Calculated results with some random noise added

* ordered Hf0.5Zr0.5O2 (Pc), Ga–Ta defect pair (Ga_Hf–Ta_Hf), chemically ordered alloy: approximate HSE06 E_bind for neutral pair from neutral constituents (positive if bound) 4.1 eV
* hafnium dioxide (Pca21), Al–Ta defect pair (Al_Hf–Ta_Hf): approximate HSE06 (remark: the host may rearrange around Al_Hf(+1)) E_bind for Fermi level at the host's own trapped hole's level (positive if bound) -0.08 eV